# Learned estimates of DFT results for materials that may not exist (not calculations)

| crystal | symmetry | case | method | remark | result |
|---|---|---|---|---|---|
| rhombohedral Zr<sub>3</sub>O | R32 | - | ML-r2SCAN | - | resistivity ρ at 300 K 102 μΩ·cm |
| monoclinic Mg<sub>3</sub>Al<sub>14</sub>O<sub>24</sub> | Cm | point defect H<sub>i</sub>, at the allowed chemical potentials that minimize its formation energy | ML-r2SCAN with HSE06 band edges | further charges may be stable | ΔH<sub>f</sub> (E<sub>F</sub> = E<sub>VBM</sub> + E<sub>g</sub>/2) 0.9 eV |
| tetragonal SrCu<sub>2</sub>BS<sub>4</sub> | I-42m | (001) facet | ML-r2SCAN | - | electron work function 5.3 eV |
| YGe<sub>3</sub>(001)/CaWO<sub>4</sub>(101) Schottky contact | - | - | ML-r2SCAN+rVV10 with HSE06 band edges | this method failed a lab check | Schottky barrier to the conduction band 1.3 eV |
| hexagonal WCo<sub>3</sub> | P-6m2 | - | ML-r2SCAN | - | bulk modulus B 222 GPa |
| tetragonal ordered CdIn<sub>1.2</sub>Ga<sub>0.8</sub>SiP<sub>4</sub> | I-42m | (102) facet | ML-r2SCAN+rVV10 | - | valence band maximum below the vacuum level 5.5 eV |
| Ba<sub>3</sub>In<sub>2</sub>O<sub>6</sub>(001)/orthorhombic SrZrO<sub>3</sub>(010) stack | - | - | ML-r2SCAN+rVV10 | this method failed a lab check | work of separation 2.7 J/m2 |
| cubic LiZrTa<sub>7</sub>Ga<sub>8</sub>Sn<sub>7</sub> | F-43m | - | ML-HSE06 | - | predicted band gap E<sub>g</sub> 0.1 eV |